Machine-learning estimates for known or invented materials (not simulated directly):

ML-HSE06 + spin-orbit coupling predicts that the junction between Ga0.5In0.5P and In0.375Ga0.625P0.9375Sb0.0625 on a (110) InAs substrate (remark: this method failed a lab check) has a conduction-band offset (In0.375Ga0.625P0.9375Sb0.0625 minus In0.5Ga0.5P) of -0.02 eV.